# Properties predicted by machine learning for materials that may not exist (not calculations)

formula & space group & method & ε$_{s}$ \\
\hline
CsMgAsO4 & R-3 & ML-r2SCANh & 6.40 \\